Estimates from a network trained on simulations for known or invented materials.

ML-r²SCAN+U run on CrAm2O4 in I4/mmm finished: states at Fermi level = 0.59 per eV per atom
ML-r²SCAN+U and HSE06 run on Fe3Al2Mn3O12 in Cc finished: ionic permittivity = 10
ML-r²SCAN+rVV10 shifted to the HSE06 gap run on CsLiMnO2 in I-4m2 finished: Abbe number = 25
ML-r²SCAN run on SrCa4Al5 in P4/mmm finished: wavelength (dip in reflectance) = 536 nm
ML-r²SCAN run on Y4RuIr3 in P4/mmm finished: interband ε2 (0.5 eV) = 92
ML-r²SCAN run on CuPt2 in Fm-3m finished: vibrational free energy (298 K) = -39 meV/atom
ML-r²SCAN+rVV10 run on CuPd(110)/wurtzite-type BeO(10−10) stack finished: spacing = 2.3 Å
ML-r²SCAN run on delta-LiAlO2, 300 K finished: median lifetime (heat carriers) = 9 ps